Machine-learning estimates, not calculations

According to estimated r2SCAN+rVV10, hexagonal Pr(0001) grown on hexagonal WN(0001) has a work of separation per unit area of 4.38 J m-2.
At the estimated r2SCAN+rVV10 level, orthorhombic Pd3Te2(010) grown on orthorhombic V6Si5(011) shows a work of separation per unit area of 3 J m-2.